The following values are all machine-learning estimates of the named functional's results, rather than calculations or measurements. Some random noise has been added.

For one Bi atom in place of a host Ti atom adjacent to an extra Nb atom between lattice sites in anatase TiO2, the ML-predicted HSE06 binding energy (separated minus paired, all defects neutral) is about 1.7 eV.
The ML-predicted HSE06 data give the pair stabilization energy (energy saved by combining two neutral defects into a neutral complex) for the Au_i defect immediately neighbouring Ru at a site normally held by Ti in TiO2 (I41/amd) as about 1.1 eV.
The ML-predicted HSE06 functional places the binding energy (energy released when two neutral defects form a neutral pair) for C at a site normally held by Ga directly beside substitutional N on the Sb site in GaSb at about 0.6 eV.
For Sc at a site normally held by W in the first coordination shell of the Bi-on-W substitution in monolayer WS2, we find the ML-predicted HSE06 pair binding strength (energy by which the neutral pair lies below its separate neutral constituents) to be about 1.04 eV.
The ML-predicted HSE06 functional places the pairwise binding energy for one As atom in place of a host O atom with a single Mo interstitial as its nearest neighbour in LaAlO3 (remark: all defects neutral) at about 4.4 eV.
[ML-predicted HSE06] The binding energy (cost of moving the two defects far apart, all species neutral) for an interstitial Ta atom directly beside Sb substituting for Se in bulk 2H-WSe2 is 1.7 eV.
The ML-predicted HSE06 functional places the neutral complex binding energy for the Nb-on-Zn substitution as a nearest neighbour of an empty Te lattice site in zinc-blende ZnTe at 0.99 eV.
For the Li-on-In substitution and a single Ba atom replacing In in adjacent positions in the InP (F-43m) lattice, the ML-predicted HSE06 complex binding energy (sum of the two neutral formation energies minus that of the neutral pair) is 0.70 eV.
Turning to a single Co interstitial with an extra O atom between lattice sites as its nearest neighbour in AlN, the ML-predicted HSE06 binding energy (cost of moving the two defects far apart, all species neutral) amounts to 3.8 eV.
The ML-predicted HSE06 prediction for the pair binding energy of a pair of adjacent defects in Sc2O3 (Ia-3) comprising an interstitial Ti atom and F substituting for O (remark: all defects neutral) is about -0.66 eV.
What does ML-predicted HSE06 give for the defect-pair binding energy of Ni substituting for Mo in the first coordination shell of the Zn adatom in monolayer MoSe2 (remark: all defects neutral)? 2.5 eV.
